Neither calculated nor measured, every value below is a machine-learned model's estimate of what the named method would find. Some random noise has been added.

In the case of a carbon–bismuth defect pair (Cᵢ–Bi_{Si}) in zinc-blende Si₀.₅Ge₀.₅ (No. 216, an ordered alloy), the binding energy Eb (positive if bound) for neutral defects from ML-HSE is 0.97 eV.
We report the ML-HSE total binding energy (neutral cluster relative to all its separate neutral parts, positive if bound) for the SnZn2V complex in diamond-cubic Ge (Fd-3m) as 2.5 eV.
Modelling the complex formed by an O interstitial defect and B substituting for Si in zinc blende Si$_{0.5}$Ge$_{0.5}$ (F$\bar{4}$3m, No. 216, ordered alloy) with ML-HSE, one finds that the complex binding energy for neutral pair from neutral constituents (isolated defects minus complex) is -0.1 eV.
According to ML-HSE, the pairing energy for neutral pair from neutral constituents (energy cost of separating the pair) for the complex formed by tungsten incorporated on the silicon sublattice and boron incorporated on the silicon sublattice in zinc-blende Si0.5Ge0.5 (modeled as an ordered alloy) equals 0.61 eV.
Using ML-HSE, we find that the attachment energy (one extra neutral interstitial joining a neutral cluster, positive if bound) for the defect in elemental silicon-I made by adding Fe at an interstitial site to a dopant-vacancy complex of composition Zn4V is 2.2 eV.
